Machine-learning estimates, not calculations

{"formula": "tetragonal InGaSb2(100) [zincblende (110)] on tetragonal Ca4As2O(001)", "xc": "surrogate r2SCAN+rVV10", "ideal work of separation (W_sep) [J/m2]": 0.59}
{"formula": "cubic TiN(100) on orthorhombic Sr3As4(110)", "xc": "surrogate r2SCAN+rVV10", "remark": "this method failed a lab check: work of separation", "ideal work of separation (W_sep) [J/m2]": 0.77}
{"formula": "tetragonal Ta3B2(111) on fcc Pt(100)", "xc": "surrogate r2SCAN+rVV10", "ideal work of separation (W_sep) [J/m2]": 5.91}
{"formula": "cubic TbHg(100) on tetragonal WSi2(101)", "xc": "surrogate r2SCAN+rVV10", "ideal work of separation (W_sep) [J/m2]": 3.39}
{"formula": "Sn(100)/WSi2(101) interface", "xc": "surrogate r2SCAN+rVV10", "remark": "this method has passed no lab check, and failed one on pairs that react", "separation work [J/m2]": 1.66}
{"formula": "monoclinic Ni3Sn4(001) on trigonal Sb2Te(0001)", "xc": "surrogate r2SCAN+rVV10", "ideal work of separation (W_sep) [J/m2]": 0.98}
{"formula": "tetragonal Mo3B2(201) on hexagonal Hf2S(0001)", "xc": "surrogate r2SCAN+rVV10", "ideal work of separation (W_sep) [J/m2]": 4.52}
{"formula": "RuAl(110) on InTaO4(−111) (wolframite structure)", "xc": "surrogate r2SCAN+rVV10", "remark": "this method failed a lab check: a work of adhesion's change between two substrates", "separation work [J/m2]": 1.72}
{"formula": "P-3m1 TiTe2(0001) on Fm-3m Na2S(111)", "xc": "surrogate r2SCAN+rVV10", "remark": "this method failed a lab check: work of separation", "ideal work of separation (W_sep) [J/m2]": 0.27}
{"formula": "CrB-type TaB(010) on tetragonal Ba2OTe(001)", "xc": "surrogate r2SCAN+rVV10", "remark": "this method failed a lab check: work of separation", "ideal work of separation (W_sep) [J/m2]": 1.25}
{"formula": "spinel Co3O4(110) on monoclinic NdS2(010)", "xc": "surrogate r2SCAN+rVV10", "ideal work of separation (W_sep) [J/m2]": 1.72}
{"formula": "cubic HoTe(100) on tetragonal PbTiO3(210)", "xc": "surrogate r2SCAN+rVV10", "remark": "this method failed a lab check: work of separation", "ideal work of separation (W_sep) [J/m2]": 1.85}